Surrogate-model predictions for real and hypothetical materials (not calculations)

H(i) in monoclinic V2O5 (space group No. 9) (under the most favorable growth conditions for the defect) was studied in ML-r2SCAN with HSE06 band edges (remark: further charges may be stable), where its ΔHf (EF = E_VBM + Eg/2) equals -0.8 eV.
Within ML-r2SCAN with HSE06 band edges, Se(In) in orthorhombic In4SnSe7 (space group No. 31) (under the most favorable growth conditions for the defect) (remark: further charges may be stable) is found to have a ΔHf (EF = E_VBM + Eg/2) of 1.4 eV.